ML estimates for real and hypothetical materials

When the Pb₃Ca (211) surface in Pm-3m, #221 is calculated with ML-RPBE, the adsorption energy of OH by RPBE is -0.7 eV.